# ML estimates for known or invented materials

RbGeVCl6 in P312 by ML-r2SCAN+U+rVV10 -> hole effective mass in the ab plane 4.0 m_0
Eu2ICl3 in P63mc by ML-r2SCAN+rVV10 -> hole effective mass in the ab plane 21.0 m_0
CaPb4S5 in I4/mmm by ML-r2SCAN+rVV10 -> hole effective mass in the ab plane 0.156 m_0
KFeNbO6 in P312 by ML-r2SCAN+U -> hole effective mass in the ab plane 5.5 m_0
Ca24AuHf3O32 in P4/mmm by ML-DFT-r2SCAN -> hole effective mass in the ab plane 11.2 m_0
K2LiTaS4 in P-42m by ML-r2SCAN+rVV10 -> hole effective mass in the ab plane 1.67 m_0
Y2CBrF in P3m1 by ML-r2SCAN+rVV10 -> hole effective mass in the ab plane 1.89 m_0
Fr2AgTlCl6 in I4/mmm by ML-r2SCAN+rVV10 -> hole effective mass in the ab plane 0.49 m_0
Nb3P6TcO24 in R3 by ML-DFT-r2SCAN -> hole effective mass in the ab plane 26.7 m_0
Gd4Se3SF4 in P-6m2 by ML-DFT-r2SCAN -> hole effective mass in the ab plane 1.02 m_0
FeTl2F9 in P-3m1 by ML-r2SCAN+U -> hole effective mass in the ab plane 2.54 m_0
Na2ICl in P43212 by ML-r2SCAN+rVV10 -> hole effective mass in the ab plane 1.95 m_0
NbO(AsO4) in P4/n by ML-DFT-r2SCAN -> hole effective mass in the ab plane 4.1 m_0
NaNpO2(CO3) in P6_3/mmc by ML-DFT-r2SCAN -> hole effective mass in the ab plane 33 m_0
RbMnSb in P4/nmm by ML-r2SCAN+rVV10 -> hole effective mass in the ab plane 0.48 m_0
FrCo(HPO3)2 in P6_3mc by ML-r2SCAN+U -> hole effective mass in the ab plane 5.3 m_0
RbMn3(HSeO3)6(SeO3)2 in R-3 by ML-r2SCAN+U -> hole effective mass in the ab plane 15.2 m_0
YCuF3 in R-3c by ML-DFT-r2SCAN -> hole effective mass in the ab plane 5.7 m_0
ordered K0.5Li0.5NH2 in I4/m by ML-DFT-r2SCAN -> hole effective mass in the ab plane 7.8 m_0
Pb9Bi4S15 in R3m by ML-r2SCAN+rVV10 -> hole effective mass in the ab plane 0.76 m_0
WFe2AsO6 in R3 by ML-r2SCAN+U -> hole effective mass in the ab plane 6.3 m_0
BaGeWS6 in P-31c by ML-DFT-r2SCAN -> hole effective mass in the ab plane 1.30 m_0
YBr3 in P6_3/mmc by ML-DFT-r2SCAN -> hole effective mass in the ab plane 2.66 m_0
CdSn(H2PO2)6 in R-3 by ML-r2SCAN+rVV10 -> hole effective mass in the ab plane 5.0 m_0